Estimates, from a fitted model

For each compound: ML-estimated E_g [electron-volts]; ML-estimated volume per atom [Å³]; ML-estimated low-frequency dielectric constant
TmAs0.56Al0.44S | 1.51 23 16.1
Gd2Zr2S2O5 | 3.21 16.1 23.0
Nd4(GeTe4)3 | 0.49 31 20.2
Ba2Eu2Te2O11 | 2.95 15.1 13.4
Rb6Ba3Ag2Ge3S13 | 2.95 28 9.0
CsPb0.6Ge0.4Br3 | 2.02 38 16.6
Cs4Ge5Sb8Se24 (space group C2/m, #12) | 1.51 30 26.3
NaSm2NbO6 | 4.02 13.3 22.1